Task: estimate the ML-r2SCAN+D3 result for glassy Sb₂₁Te₃₄Se₄₅ (remark: a learned potential made the glass).
Answer: E_form -0.03 eV per atom